## FeHf14ZrO32 (P1)
ML-r2SCAN meta-GGA results
reflectance in the transparent region below the gap: 0.162

## Ti7SiN8 (Fm-3m)
ML-r2SCAN meta-GGA results
phonon free energy at 298 K: 56 meV atom⁻¹